Surrogate-model predictions

According to estimated r2SCAN+rVV10, orthorhombic perovskite BaTiO3(010)/Bi2Al4O9(010) has an ideal work of separation (W_sep) of 0.66 J/m².
According to estimated r2SCAN+rVV10, Mo2C(010)/CaMg2N2(10-11) (remark: this method failed a lab check: work of separation) has an ideal work of separation (W_sep) of 2.39 J/m².
According to estimated r2SCAN+rVV10, CuAlTe2(001)/Cu2CdGeTe4(001) has an ideal work of separation (W_sep) of 0.58 J/m².
At the estimated r2SCAN+rVV10 level, P63/mmc Cr2AlC(0001) on Pm-3m TbZn(100) shows an ideal work of separation (W_sep) of 4.01 J/m².
According to estimated r2SCAN+rVV10, HfC(100)/CdP2(010) (remark: this method failed a lab check: work of separation) has an ideal work of separation (W_sep) of 0.68 J/m².
At the estimated r2SCAN+rVV10 level, K(110) deposited on Sn-terminated Ti2SnC(0001) (211 MAX structure) (remark: this method has passed no lab check, and failed one on pairs that react) shows a separation work of 1.32 J/m².
At the estimated r2SCAN+rVV10 level, Co2FeAl(110)/TaN(10-10) [P-6m2] shows an ideal work of separation (W_sep) of 2.61 J/m².
At the estimated r2SCAN+rVV10 level, P63/mmc V2AlC(10-10) on Pm-3m Sr3BiN(110) (remark: this method failed a lab check: work of separation) shows an ideal work of separation (W_sep) of 1.02 J/m².
At the estimated r2SCAN+rVV10 level, Ru2B3(10-11)/NiGe(001) shows an ideal work of separation (W_sep) of 3.01 J/m².
At the estimated r2SCAN+rVV10 level, RuAl(111)/hexagonal CdSe(10-10) (remark: this method failed a lab check: work of separation) shows an ideal work of separation (W_sep) of 2.4 J/m².
According to estimated r2SCAN+rVV10, LaMg3(100)/CaWO4(001) (remark: this method failed a lab check: work of separation) has an ideal work of separation (W_sep) of 1.05 J/m².
According to estimated r2SCAN+rVV10, NdSF(001)/ZnV2O6(001) has an ideal work of separation (W_sep) of 0.61 J/m².